Machine-learning estimates, not calculations

A nearest-neighbor pair of a N_i interstitial and an As_Zr substitution in monoclinic ZrO2 was studied in ML-predicted HSE06, where its defect-pair binding energy for As_Zr(+1) + N_i(-1) → As_Zr–N_i(0) equals 1.17 eV.